- Al host with Tl solute at T = 400 K: ML-r2SCAN Gibbs free energy of grain boundary segregation -0.77 eV
- Ag₅InV₃W (P4/mmm, tetragonal): ML-PBEsol + spin-orbit coupling bulk resistivity at room temperature 26.3 μΩ·cm
- AsBeGaS (R3m, rhombohedral), sulfur-on-arsenic antisite (S_As): ML-r2SCAN with HSE06 band edges (remark: further charges may be stable) trap level E_t − E_v (+/0) 1.91 eV
- NaCeMo2O8 (I-4): ML-r2SCAN static dielectric constant ε_0 13.9
- TaSiLaTiOx glass (Ta:Si:La:Ti = 32:31:29:8): ML-HSE06 (remark: a learned potential made the glass) estimated band gap including tail states 4.91 eV
- CoTa₂O₆ (cobalt tantalate) (C2/c, monoclinic): ML-r2SCAN+U shear modulus G 73 GPa
- ScHfYOx glass (Sc:Hf:Y = 53:31:16): ML-r2SCAN (remark: a learned potential made the glass) ε(0) 20.0
- Nb₃Al₂C(110)/Zn(0001) stack: ML-r2SCAN+rVV10 (remark: this method failed a lab check) work of separation W_sep 2.49 J m⁻²